## BeSiAs2 (space group I-42d), Be and Si on each other's sites, charge: 0
ML-DFT (r2SCAN) results
antisite pair formation energy (nearby sites): 0.96 eV

## CuIrTeO6 (space group P-31c), Ir and Te on each other's sites, charge: 0
ML-DFT (r2SCAN) results
antisite pair formation energy (nearby sites): 0.86 eV

## Y2Co21B6 (space group Fm-3m), Co and Y on each other's sites, charge: 0
ML-DFT (r2SCAN) results
antisite pair formation energy (nearby sites): 0.41 eV

## Ag2HgZn2 (space group I4mm), Ag and Hg on each other's sites, charge: 0
ML-r2SCAN+rVV10 results
antisite pair formation energy (nearby sites): -0.03 eV

## InWO3 (space group C2/c), In and W on each other's sites, charge: 0
ML-DFT (r2SCAN) results
antisite pair formation energy (nearby sites): 2.10 eV

## Ca2Au2Ag15 (space group R-3m), Au and Ag on each other's sites, charge: 0
ML-DFT (r2SCAN) results
antisite pair formation energy (nearby sites): -0.13 eV

## AgCd2InSb4 (space group Pc), Ag and In on each other's sites, charge: 0
ML-DFT (r2SCAN) results
antisite pair formation energy (nearby sites): 0.30 eV

## HfGeO4 (space group I41/a), Ge and Hf on each other's sites, charge: 0
ML-DFT (r2SCAN) results
antisite pair formation energy (nearby sites): 2.86 eV